Machine-learning estimates for materials that may not exist (not simulated directly).

| crystal | symmetry | theory | incompressibility [GPa] |
|---|---|---|---|
| Ru3O8 | Pmma | ML-r2SCAN meta-GGA | 193 |
| Cu2RaTe2Se6 | P-1 | ML-r2SCAN+rVV10 | 25 |